Estimates, from a fitted model

# ML-estimated polycrystalline Young's modulus [GPa]
Ti0.86Sb0.14S0.0021: 142
Hf0.4Nb0.6B2: 541
cubic HfNi5 (F-43m): 238
Dy3Nb0.25Ta0.75O7: 204
NaCd2O4: 74
Sc0.4Tm1.6O3: 192
Li2MgGe: 81
Ta0.5Mn2.5: 223
AgAu0.15B1.85: 181
Sm2YCu3O7: 141
Ba0.42Ni4Sb6.61Sn5.39 (Im-3): 117
Pr0.9Y0.1: 39.6
BaMg3Ti4O12 (Im-3): 237
CsKLuScF8: 61
P3Pt2: 179
rhombohedral Sn0.95Zr0.05Ge3Te4 (R3m): 43.5
CsFe4Sn12: 84
Co1.3Pt0.7: 231
AuNb4: 185
Ti6AlSeC4: 294
TiC0.994: 466
rhombohedral Ta7Mn6 (R-3m): 281
Al2Gd2Ge: 123
CoBr3: 23.3
Tm2Te3: 58
Ti0.6Ni0.4C0.98: 328
Co7Ta2O12: 183
YAl2P2 (P-3m1): 112
Ho3Nb0.96Ta0.04O7 (Fm-3m): 202
orthorhombic Yb3Ge5 (Cmcm): 97
Cu2.7Fe0.3Ge: 139
Ce9Hf2Sn13SiAg12: 93